Machine-learning estimates, not calculations

| Formula | Case | Theory | Remark | Energy of the +2/0 transition above the valence band top [eV] |
|---|---|---|---|---|
| α-Al2O3 | complex of chlorine in place of one oxygen atom and a potassium interstitial | ML-estimated HSE06 | shallow levels aren't counted | 7.02 |